Estimated by a model fitted to DFT

We ran ML-estimated HSE06 on Na in an interstitial position complexed with Be in an interstitial position in 4H-carborundum (space group No. 186) and found that its binding energy (positive if they attract) (Fermi level at mid-gap) is -0.4 eV.
When Fe incorporated on the Al sublattice complexed with Fe incorporated on the Al sublattice in w-aluminium nitride is calculated with ML-estimated HSE06, the binding energy (positive if they attract) (Fe_Al(-1) + Fe_Al(0) → Fe_Al–Fe_Al(-1)) is 0.28 eV.
We ran estimated HSE06 on a N self-interstitial complexed with C incorporated on the N sublattice in wurtzite gallium(III) nitride (space group No. 186) and found that its binding energy (positive if they attract) (C_N(0) + N_i(+2) → C_N–N_i(+2)) is 3.02 eV.
We ran ML-predicted HSE06 on Si incorporated on the O sublattice complexed with Mn incorporated on the Hf sublattice in hafnium zirconate (space group No. 7) (ordered arrangement of the alloy atoms) and found that its binding energy (positive if they attract) (between neutral defects) is 3.78 eV.
We ran surrogate HSE06 on Ti on Hf's site next to interstitial Cu in monoclinic HfO2 (space group P21/c) and found that its binding energy (positive if they attract) (Ti_Hf(0) + Cu_i(+2) → Ti_Hf–Cu_i(+2)) is 0.39 eV.
When substitutional Si complexed with substitutional Re in diamond-cubic germanium (space group No. 227) is calculated with estimated HSE06, the binding energy (positive if they attract) (Re_Ge(+1) + Si_Ge(0) → Re_Ge–Si_Ge(+1)) is -0.03 eV.
When an O self-interstitial complexed with As incorporated on the O sublattice in alpha-quartz silicon dioxide (space group No. 154) is calculated with ML-predicted HSE06, the binding energy (positive if they attract) (As_O(+1) + O_i(0) → As_O–O_i(+1)) is 4.55 eV.
We ran ML-estimated HSE06 on Li in an interstitial position complexed with Ge incorporated on the Mo sublattice in 2H-molybdenum(IV) sulfide (space group No. 194) and found that its binding energy (positive if they attract) (Ge_Mo(-1) + Li_i(+1) → Ge_Mo–Li_i(0)) is 0.55 eV.
We ran ML-HSE06 on a vacancy on the As sublattice complexed with La incorporated on the In sublattice in CuAu-type GaInAs2 (ordered arrangement of the alloy atoms) and found that its binding energy (positive if they attract) (La_In(0) + v_As(+1) → La_In–v_As(+1)) is 0.38 eV.
When N in an interstitial position complexed with K in an interstitial position in zinc blende SiGe (space group No. 216) (ordered arrangement of the alloy atoms) is calculated with surrogate HSE06, the binding energy (positive if they attract) (K_i(+1) + N_i(0) → K_i–N_i(+1)) is 0.44 eV.
When Li on B's site next to interstitial H in h-BN (space group P63/mmc) is calculated with ML-HSE06, the binding energy (positive if they attract) (Li_B(-1) + H_i(+1) → Li_B–H_i(0)) is 3.68 eV.
When Y incorporated on the Mg sublattice complexed with N incorporated on the O sublattice in B1 magnesia is calculated with ML-HSE06, the binding energy (positive if they attract) (Fermi level at the valence band's top) is -1.28 eV.
We ran ML-estimated HSE06 on Cu in an interstitial position complexed with Mg incorporated on the Al sublattice in θ-aluminium oxide and found that its binding energy (positive if they attract) (Mg_Al(-1) + Cu_i(-1) → Mg_Al–Cu_i(-2)) is -0.02 eV.
We ran surrogate HSE06 on Se incorporated on the N sublattice complexed with Ca incorporated on the Si sublattice in disilicon dinitride oxide (space group No. 36) and found that its binding energy (positive if they attract) (Ca_Si(-2) + Se_N(+1) → Ca_Si–Se_N(-1)) is 2.16 eV.
When In incorporated on the Ga sublattice complexed with Be incorporated on the Ga sublattice in zinc blende gallium(III) phosphide (space group No. 216) is calculated with ML-HSE06, the binding energy (positive if they attract) (Fermi level at mid-gap) is 0.05 eV.
We ran surrogate HSE06 on Co in an interstitial position complexed with substitutional N in diamond cubic elemental silicon (space group No. 227) and found that its binding energy (positive if they attract) (N_Si(-1) + Co_i(+1) → N_Si–Co_i(0)) is 1.57 eV.